Calculated results with some random noise added

crystal & case & theory & remark & pair binding energy for (Ba_{Hf}–Mg_{Hf})′′ formed from Ba_{Hf}^× + Mg_{Hf}′′ (positive = bound) [eV] \\
\hline
monoclinic hafnium oxide & Ba_{Hf}-Mg_{Hf} associate & approximate HSE06 & the host may rearrange around Ba_Hf–Mg_Hf(-2); the host may rearrange around Ba_Hf(0) & 1.64 \\